Neither calculated nor measured, every value below is a machine-learned model's estimate of what the named method would find. Some random noise has been added.

Q: What is the ML-estimated r2SCAN work of adhesion (energy per area to part the interface into relaxed surfaces, leaving the impurity where the energy is lower) for NiAl(110)/MgF2(100) (rutile structure) with Mg at 10.0 atoms per nm² between film and substrate (remark: not checked against measurements)? A: 0.25 J/m2.
The work of separation (relaxed separated slabs minus the joined interface, per unit area, with the impurity on its preferred side) that ML-estimated r2SCAN assigns to Al(001) on MoSi2(001) (molybdenum disilicide structure) with Cl at 13.0 atoms per nm² trapped beneath the film (remark: not checked against measurements) is 0.9 J/m2.
In the ML-estimated r2SCAN+rVV10 description of the Rh(001)/baddeleyite-type HfO2(-111) interface with F impurities at 2.3e14 cm⁻² (remark: this method failed a lab check: a work of adhesion's change between two substrates), the relaxed separation work is 1.69 J/m².
The table lists the ML-estimated r2SCAN impurity-modified work of separation for the Al(001)/Mg-ended cubic perovskite-type KMgF3(001) stack with 8.9 atoms/nm² of O between the layers (remark: not checked against measurements) as 0.92 J/m².
The ML-estimated r2SCAN+rVV10 data give the relaxed interfacial work of separation for an overlayer of Mg(0001) on Ti2N(111) (anti-rutile structure) with an amount of H equivalent to 1.07 ML at the buried interface (remark: this method has passed no lab check, and failed one on pairs that react) as about 1.3 J/m2.
[ML-estimated r2SCAN+rVV10] The relaxed separation work for Pd2Si(0001) (Fe2P structure) coated with W(110), with N impurities at 5.5e14 cm⁻² at the boundary (remark: this method has passed no lab check, and failed one on pairs that react) is 2.5 J/m².
The ML-estimated r2SCAN relaxed work of adhesion for fluorite-type NiSi2(111) coated with TiAl(101), with 1.1e15 C atoms per square centimetre at the boundary (remark: not checked against measurements) is 2.0 J/m².
With ML-estimated r2SCAN+rVV10, the relaxed work of separation for Ir(001) on Li2CO3(001) (zabuyelite structure) with 6.8e14 atoms/cm² of Si between them (remark: this method failed a lab check: a work of adhesion's change between two substrates) is 0.51 J/m².
For reference, the ML-estimated r2SCAN+rVV10 work of separation for a layer of Co(0001) on a substrate of SiO2(101) (α-cristobalite structure) with Al at an areal density of 4.9 nm^-2 sandwiched between them (remark: this method failed a lab check: a work of adhesion's change between two substrates) is about 0.73 J/m².
Method: ML-estimated r2SCAN; property: relaxed work of separation; structure: the Ag(111)/Ca-ended CaTiO3(010) (orthorhombic perovskite structure) junction incorporating S impurities at 7.7e14 cm⁻² (remark: not checked against measurements); value: 0.8 J/m².
Q: What is the ML-estimated r2SCAN film-substrate work of separation (including relaxation, with the impurity remaining on the surface where it is more stable) for In(101) in contact with VSi-ended A15-type V3Si(001) across an interface containing 0.83 ML of F (remark: not checked against measurements)? A: 0.6 J/m².
If ML-estimated r2SCAN+rVV10 is used for the Cu(111)/NiSi(011) (MnP structure) interface after the addition of Cl at a dose of 5.3e14 cm^-2 (remark: this method has passed no lab check, and failed one on pairs that react), the resulting relaxed separation work is about 0.44 J/m².
Entry for Cu(001) on rock salt-type ZrN(001) with 8.4e14 atoms/cm² of H between them (remark: not checked against measurements): ML-estimated r2SCAN work of separation (relaxed separated slabs minus the joined interface, per unit area, with the impurity on its preferred side) = 1.25 J/m².
